Neural-network predictions for real and hypothetical materials (not first-principles results)

crystal  space group  theory  E_form [eV per atom]
hexagonal PtRhO2  P63/mmc  ML-r2SCAN  -0.63